Surrogate-model predictions

Formula; Functional; Remark; Work of separation [J m⁻²]
FeSi(110) deposited on SrS(100); surrogate r2SCAN+rVV10; -; 0.82
Pm-3n V3Si(111) on Im-3m Na(111); surrogate r2SCAN+rVV10; -; 1.25
Ir(110) deposited on Hf5Te4(100); surrogate r2SCAN+rVV10; -; 3.91
NiB(010) deposited on Al(110); surrogate r2SCAN+rVV10; -; 2.64
SiO2(101) (α-cristobalite structure)/Mg(0001) interface; surrogate r2SCAN+rVV10; this method failed a lab check: a work of adhesion's change between two substrates; 0.17
TaN(10-11) [P-62m] deposited on Ag(100); surrogate r2SCAN+rVV10; -; 1.99
Pa-3 PdSb2(100) on I41/amd Mo2N(001); surrogate r2SCAN+rVV10; -; 1.9
Fm-3m Au(110) on Cmcm BaPd(010); surrogate r2SCAN+rVV10; -; 1.91